Surrogate-model predictions

We ran surrogate r²SCAN+rVV10 on CoSi(110) with a hexagonal Co(0001) overlayer and found that its work of interfacial separation is 3.7 J/m^2.
We ran surrogate r²SCAN+rVV10 on P63/mmc MgMoN2(10-10) on P-3m1 MgBe2N2(0001) and found that its work of interfacial separation is 0.96 J/m^2.
We ran surrogate r²SCAN+rVV10 on YAlO₃(100) with a Ta₂N(101̄0) overlayer (remark: this method failed a lab check: work of separation) and found that its work of interfacial separation is 2.23 J/m^2.
When MgAl₂C₂(0001) with an Al(100) overlayer is calculated with surrogate r²SCAN+rVV10 (remark: this method failed a lab check: work of separation), the work of interfacial separation is 1.35 J/m^2.
We ran surrogate r²SCAN+rVV10 on HfSe₂(0001) with a HfRu(111) overlayer (remark: this method failed a lab check: work of separation) and found that its work of interfacial separation is 1.68 J/m^2.
When BiSe₂(100) with an Ir₃Ge₇(110) overlayer is calculated with surrogate r²SCAN+rVV10 (remark: this method failed a lab check: work of separation), the work of interfacial separation is 1.52 J/m^2.
We ran surrogate r²SCAN+rVV10 on YSi(010) with a PtGe(101) overlayer and found that its work of interfacial separation is 3.02 J/m^2.
When Fe₃Al₂Si₄(001) with a CoGe(001) overlayer is calculated with surrogate r²SCAN+rVV10, the work of interfacial separation is 4.69 J/m^2.
We ran surrogate r²SCAN+rVV10 on IrO₂(110) with a VIr₃(110) overlayer and found that its work of interfacial separation is 3.48 J/m^2.
When Bi₂GeTe₄(0001) with a LiPd(0001) overlayer is calculated with surrogate r²SCAN+rVV10 (remark: this method failed a lab check: work of separation), the work of interfacial separation is 1.42 J/m^2.
When P-3m1 PtSe2(0001) on Pm-3m SrHg(111) is calculated with surrogate r²SCAN+rVV10, the work of interfacial separation is 1.14 J/m^2.
When Co₂AlSi₂(0001) with a Ta₂Se₃(101̄) overlayer is calculated with surrogate r²SCAN+rVV10, the work of interfacial separation is 0.57 J/m^2.
When β-W(100) with a Mo₃Ga(100) overlayer is calculated with surrogate r²SCAN+rVV10, the work of interfacial separation is 6.44 J/m^2.
We ran surrogate r²SCAN+rVV10 on Pnma Ir2Si(100) on C2/m Gd3BiO3(100) (remark: this method failed a lab check: work of separation) and found that its work of interfacial separation is 2.8 J/m^2.
We ran surrogate r²SCAN+rVV10 on Mo₃B₂(100) with a Nb₃B₂(110) overlayer and found that its work of interfacial separation is 5.51 J/m^2.
When TiSe(101̄0) with a bcc W(100) overlayer is calculated with surrogate r²SCAN+rVV10, the work of interfacial separation is 3.15 J/m^2.
When I41md NbAs(001) on Pm-3m Ti3InN(100) is calculated with surrogate r²SCAN+rVV10, the work of interfacial separation is 3.88 J/m^2.
We ran surrogate r²SCAN+rVV10 on Im-3m Li(100) on Pm-3m BaZrO3(110) (remark: this method failed a lab check: work of separation) and found that its work of interfacial separation is 0.99 J/m^2.
We ran surrogate r²SCAN+rVV10 on I4/mcm Mo5Si3(110) on I4/mcm Ta5Si3(110) and found that its work of interfacial separation is 5.87 J/m^2.
We ran surrogate r²SCAN+rVV10 on 4H SiC(0001)B with a hexagonal GaN(101̄0) overlayer and found that its work of interfacial separation is 3.09 J/m^2.
We ran surrogate r²SCAN+rVV10 on HfS₂(0001) with a hexagonal Si₃N₄(0001) overlayer and found that its work of interfacial separation is 0.41 J/m^2.
We ran surrogate r²SCAN+rVV10 on Sr₂SnS₄(010) with a ZnSnAs₂(110) overlayer and found that its work of interfacial separation is 0.61 J/m^2.
We ran surrogate r²SCAN+rVV10 on Ag(111) with a Hf₅Si₃(101̄0) overlayer and found that its work of interfacial separation is 2.92 J/m^2.
We ran surrogate r²SCAN+rVV10 on MgAu(110) with an Ag₂F(101̄0) overlayer and found that its work of interfacial separation is 2.24 J/m^2.